Ti6AlC4 (Cmm2) by ML-r2SCAN => G 132 GPa
In(001) [I4/mmm] contact to GaP(110) [F4̄3m] by ML-r²SCAN+rVV10 with HSE06 band edges (remark: this method failed a lab check) => n-type Schottky barrier 1.4 eV
amorphous Sb13Te45Se42 by ML-r²SCAN with HSE06's shift (remark: a learned potential made the glass; this method failed a lab check) => estimated optical gap E_opt from Tauc extrapolation 0.7 eV
Cu(111) contact to ML ZrSe₃ by ML-r²SCAN+rVV10 => unrelaxed work of separation W_sep 1.5 J/m²
BeZn₇O₈ (R32, rhombohedral), Be hopping between interstitial positions, ion charge: 2, path: the easiest by ML-HSE06 on a learned potential's paths => migration energy ΔEm 1.1 eV
Hf₅Al₂₅Cu₃Ni₂ (Pmmm, orthorhombic), (001) face by ML-r2SCAN => surface energy per unit area 1.3 J/m²
Ti2NiCu (Pmm2) by ML-PBEsol => ρ(300 K) 45 μΩ cm
Bi₂Sn₂S₅ (P3̄m1, trigonal) by ML-HSE06+D3 => estimated Eg 0.6 eV
Sc(NH₃)Cl₃ (P1̄, triclinic) by ML-r²SCAN+rVV10 => bulk modulus B0 14 GPa
Ba₆CdHf(BO₃)₆ (R3̄, rhombohedral), (022̄1) face by ML-r2SCAN => surface energy per unit area 0.9 J/m²
glassy Al–Y–Ti–O (29.7 at.% Al, 4.7 at.% Y, 4.7 at.% Ti and 60.9 at.% O) by ML-r2SCAN (remark: a learned potential made the glass) => low-frequency dielectric constant 12
Mg₂Si (I4/mmm, tetragonal), (001) face by ML-r2SCAN => surface energy per unit area 0.7 J/m²
Li₁₅IrC₁₆S₃₂ (P4̄, tetragonal) by ML-r²SCANh => enthalpy of formation -0.5 eV/atom
Si₀.₉₀₆₂₅Sn₀.₀₉₃₇₅/In₀.₄₃₇₅Ga₀.₅₆₂₅As₀.₄₃₇₅P₀.₅₆₂₅ heterojunction grown on Si₀.₇₅Ge₀.₂₅(001) by ML-HSE06+SOC (remark: this method failed a lab check) => valence band offset of Si₀.₉₀₆₂₅Sn₀.₀₉₃₇₅ with respect to In₀.₄₃₇₅Ga₀.₅₆₂₅As₀.₄₃₇₅P₀.₅₆₂₅ 0.0 eV
Lu₂RuIr₃ (P6₃/mmc, hexagonal) by ML-r2SCAN => estimated Eg 0.0 eV
Ba₃Zn₂Sn₄ (C2/m, monoclinic) by ML-r2SCAN => enthalpy of formation -0.6 eV/atom